Neural-network predictions for real and hypothetical materials (not calculations).

CaAgSi2 (Pnma); ML-r2SCAN (remark: probably metallic, and in good metals electrons carry most of the heat); amorphous limit of the lattice thermal conductivity 0.91 W/(m K)
Sr2ScGaS5 (Cmc21), at 300 K; ML-r2SCAN+rVV10; c-axis phonon thermal conductivity kph 1.84 W/(m K)
CoOsRe3 (Ama2, #40); ML-r2SCAN; D(EF) 0.689 per eV per atom
Cs2Rb2La3SbTe8 (P21); ML-r2SCAN+rVV10; E_coh with spin-orbit coupling 3.70 eV/atom